{"formula": "HfNi2Si2/GaN(0001) Schottky contact", "xc": "ML-r²SCAN", "interfacial energy [J/m^2]": 0.3}
{"formula": "orthorhombic ZnCu3Ba2", "sg": "Fmmm", "xc": "ML-r²SCAN", "enthalpy of formation [eV per atom]": 0.0}
{"formula": "rhombohedral TiMn3Ba4O12", "sg": "R-3m", "xc": "ML-HSE", "estimated band gap [eV]": 3.6}
{"formula": "orthorhombic Ni2AuSr", "sg": "Pmmn", "xc": "ML-r²SCAN", "plasma frequency ωp [eV]": 3.5}
{"formula": "orthorhombic Ga3LiNa2I4Br6", "sg": "Pmmm", "xc": "ML-r²SCAN and r²SCAN+rVV10", "ion-clamped dielectric constant": 3.4}
{"formula": "GaTaO4", "sg": "C2/m", "xc": "ML-HSE", "ε(0)": 14}
{"formula": "tetragonal InGa2Ag3Se6", "sg": "I-4", "case": "neutral missing selenium atom (V_Se), under selenium-rich conditions", "xc": "ML-r²SCAN", "formation enthalpy [eV]": 2.2}
{"formula": "hexagonal SnCu3Tc2", "sg": "P6_3/mmc", "xc": "ML-r²SCAN", "plasma frequency ωp [eV]": 3.6}
{"formula": "rhombohedral BeCdSe2", "sg": "R3m", "case": "(11-20) slab", "xc": "ML-r²SCAN+rVV10", "E_vac − E_VBM [eV]": 5.9}
{"formula": "orthorhombic GaLa3OS5", "sg": "Pnma", "case": "(100) slab, from the bulk band edges", "xc": "ML-r²SCAN", "E_vac − E_VBM [eV]": 6.0}
{"formula": "ZnSiN2", "sg": "Pna21", "xc": "ML-r²SCAN", "average linear thermal expansion coefficient at room temperature [ppm/K]": 4}
{"formula": "amorphous Ga39In34Hf15Zn12 oxide", "xc": "ML-r²SCAN+rVV10", "remark": "a learned potential made the glass", "material density [g cm⁻³]": 6.6}